These calculated values have been blurred a little, so none is exact

## polar orthorhombic HfO2, complex of substitutional Sr on the Hf sublattice and a Sr_Hf substitution
approximate HSE06 results
transition level below conduction band (-2/-4): 3.95 eV